Rough figures, taken from calculations and perturbed at random

approximate HSE06 hybrid DFT predicts that a vacant O site (VO) in alpha-quartz SiO2 (space group P3_221) (remark: at or just beyond a band edge in HSE06) has a transition level above valence band (-1/-2) of 8.01 eV.